# Machine-learning estimates for materials that may not exist (not simulated directly)

SiSnTe3 (No. 162) | ML-r2SCAN+rVV10 | plasma frequency 2.5 eV
CaLiMgN3Si (11-3) surface (No. 12) | ML-r2SCAN+rVV10 | surface energy 1.4 J/m²